- orthorhombic ordered Al0.75In0.25N (space group Pmn21, no. 31), neutral In-site vacancy, In-rich: ML-r2SCAN variation of the total magnetic moment 3.22 μ_B
- orthorhombic ordered Ga0.25Al0.75N (space group Pmn21, no. 31), neutral Ga-site vacancy, Ga-rich: ML-r2SCAN variation of the total magnetic moment 3.15 μ_B